Surrogate-model predictions (not calculations).

ML-r2SCAN+rVV10 predicts that Ba$_{3}$GeTe$_{4}$ [Pmm2, No. 25] has a hole effective mass m$_{p}$* of 1.14 m_0.
ML-r²SCAN predicts that Ca$_{3}$Dy$_{2}$Ge$_{3}$O$_{12}$ [Ia-3d, No. 230] has a hole effective mass m$_{p}$* of 4.5 m_0.
ML-r2SCAN+U predicts that RbFe$_{5}$Pb$_{2}$F$_{17}$ [R3, No. 146] has a hole effective mass m$_{p}$* of 44 m_0.
ML-r2SCAN+U predicts that Mg$_{5}$CoO$_{6}$ [Im-3m, No. 229] has a hole effective mass m$_{p}$* of 6.5 m_0.
ML-r²SCAN predicts that Cs2LiAlF6 [P4/nnc] has a hole effective mass m$_{p}$* of 6.7 m_0.
ML-r2SCAN+rVV10, averaged at 300 K gives Sr$_{10}$ZnO$_{10}$(OH)F [P-1, No. 2] a mean hole effective mass m$_{h}$* of 10.6 m_0.
ML-r2SCAN+rVV10 gives Li$_{2}$TlBiCl$_{6}$ [P-1, No. 2] a hole effective mass m$_{p}$* of 1.47 m_0.
ML-r²SCAN predicts that TiCaN$_{2}$ [P3$_{1}$21, No. 152] has a hole effective mass m$_{p}$* of 1.88 m_0.
ML-r2SCAN+rVV10 predicts that C$_{16}$H$_{11}$SrOS [Cc, No. 9] has a hole effective mass m$_{p}$* of 7.5 m_0.
ML-r2SCAN+rVV10 gives Cs$_{2}$CuHgCl$_{6}$ [I4/mmm, No. 139] a hole effective mass m$_{p}$* of 1.22 m_0.
ML-r2SCAN+U+rVV10 predicts that K$_{2}$LiV$_{2}$CrCo$_{2}$Br$_{18}$ [C2/c, No. 15] has a hole effective mass m$_{p}$* of 4.7 m_0.
ML-r²SCAN gives Cu2C5NH4SF [Pc] a hole effective mass m$_{p}$* of 2.57 m_0.